Output of a DFT surrogate for materials that may not exist:

We ran ML-DFT-r2SCAN on Ga<sub>2</sub>MnSi<sub>3</sub> in P2<sub>1</sub>/c and found that its ε″ (interband, 5 eV) is 13.9. When the Fm-3m RbCl(100)/Pnma GeSe(100) heterojunction is calculated with ML-r²SCAN+rVV10 with HSE06 band edges, the conduction-band offset (RbCl minus GeSe) is 2.57 eV. We ran ML-r²SCAN+U on BaYRh2O8 in F222 and found that its C12 is 70 GPa. When BrH<sub>20</sub>NO<sub>16</sub> in P2<sub>1</sub> is calculated with ML-r²SCAN with spin–orbit coupling, the SOC-corrected r2SCAN band gap is 4.13 eV.